Surrogate-model predictions

crystal	space group	system	method	remark	result
hexagonal La2O3	P-3m1	B_La-Ge_La pair	ML-HSE06	shallow levels aren't counted	thermodynamic -3/-5 level above the valence band 4.85 eV
α-Al2O3	-	complex of Nb at an Al site and Ni on the Al site	ML-predicted HSE06	shallow levels aren't counted	ε(+1/0) above the valence band maximum 4.18 eV
baddeleyite-type HfO2	-	missing Hf atom beside a Br atom occupying an O site	ML-estimated HSE06	shallow levels aren't counted	-1/-3 charge-state transition energy above the VBM 2.42 eV
InGaZnO4	P2/m	vacant Ga site immediately neighbouring Na on the Ga sublattice, an ordered alloy	ML-predicted HSE06	shallow levels aren't counted	transition level above valence band (-1/-2) 1.63 eV
silicon	-	nearest-neighbor pair of a Pd_Si substitution and As in place of one Si atom	estimated HSE06	shallow levels aren't counted	ε(+1/0) referenced to the valence band edge 0.55 eV
quartz (silicon(IV) oxide)	No. 154	nitrogen at an interstitial site complexed with vanadium at an interstitial site	ML-HSE06	shallow levels aren't counted	transition level above valence band (-1/-2) 7.68 eV
m-ZrO2	-	substitutional Sn on the Zr site with Be on the Zr sublattice as its nearest neighbour	surrogate HSE06	shallow levels aren't counted	ε(0/-2) referenced to the valence band edge 1.49 eV
B1 MgO	-	Se on O's site next to Sn on Mg's site	ML-estimated HSE06	shallow levels aren't counted	ε(0/-1) referenced to the valence band edge 6.3 eV
wurtzite GaN	-	first-neighbour pair formed by a vacancy left by a missing N atom and substitutional Y on the Ga site	estimated HSE06	shallow levels aren't counted	+2/+1 charge-state transition energy above the VBM 0.49 eV
HfZrO4	Pc	complex of Ge at a Hf site and a Na interstitial, an ordered alloy	surrogate HSE06	shallow levels aren't counted	ε(+1/-1) − E_V 4.06 eV
β-Ga2O3	-	As on the Ga sublattice with the Mn_i defect as its nearest neighbour	estimated HSE06	shallow levels aren't counted	position of the +4/+3 level above the VBM 1.96 eV
β-Si3N4	-	complex of silicon on the nitrogen site and yttrium in place of one silicon atom	ML-predicted HSE06	shallow levels aren't counted	transition level above valence band (0/-2) 3.94 eV
4H-SiC	-	interstitial N atom immediately neighbouring one Be atom in place of a host Si atom	ML-HSE06	shallow levels aren't counted	transition level for 0/-1 relative to the VBM 1.41 eV
wurtzite AlN	-	Ti_Al-Fe_i complex	ML-HSE06	shallow levels aren't counted	transition level above valence band (+1/0) 3.47 eV
diamond-cubic Ge	Fd-3m	N on Ge's site next to vanadium (V, which isn't a vacancy) on Ge's site	estimated DFT-HSE06	shallow levels aren't counted	transition level above valence band (0/-1) 0.74 eV
GaAs	-	vanadium interstitial next to the Li interstitial	ML-HSE06	shallow levels aren't counted	(+/0) donor level above the valence band 1.22 eV
fluorite CaF2	-	Be on the Ca sublattice paired with a single O atom replacing F at nearest-neighbour distance	ML-HSE06	shallow levels aren't counted	ε(+3/+2) − E_V 0.56 eV
rutile SnO2	-	Al on Sn's site next to Ca on Sn's site	ML-estimated HSE06	shallow levels aren't counted	location of ε(-1/-2) above the valence band edge 1.52 eV
zinc-blende SiGe	-	cobalt atom at an interstitial site next to a silicon atom at an interstitial site, an ordered alloy	ML-predicted HSE06	shallow levels aren't counted	thermodynamic +1/0 level above the valence band 0.87 eV
2H-WSe2	-	Ga_W-Se_i complex	ML-predicted HSE06	shallow levels aren't counted	-1/-2 level relative to the VBM 0.62 eV
quartz-type GeO2	-	Ba_Ge-Se_O pair	ML-predicted HSE06	shallow levels aren't counted	transition level above valence band (-1/-2) 3.76 eV
C	Fd-3m	nearest-neighbor pair of W replacing a C atom and Mg on the C site	ML-estimated HSE06	shallow levels aren't counted	+1/0 level, VBM-referenced 1.99 eV
wurtzite ZnO	-	zinc interstitial beside yttrium in place of one zinc atom	ML-predicted HSE06	shallow levels aren't counted	transition level above valence band (+3/+2) 2.2 eV
rhombohedral LaAlO3	-	extra N atom between lattice sites in the first coordination shell of Y on the La sublattice	surrogate HSE06	shallow levels aren't counted	(0/-1) level measured from the valence band maximum 2.64 eV
zinc-blende GaP	-	one Nb atom in place of a host Ga atom adjacent to a single Mg atom replacing Ga	estimated HSE06	shallow levels aren't counted	thermodynamic charge transition level (0/-1) from the valence band 1.45 eV